crystal  space group  method  result
Sr2Cu2SbPtAu7  I4/mmm  ML-DFT (r2SCAN)  minimum plasma frequency 3.01 eV
Cr16SiGe7S5O35  P-1  ML-r2SCAN+U  maximum local magnetic moment 2.68 Bohr magnetons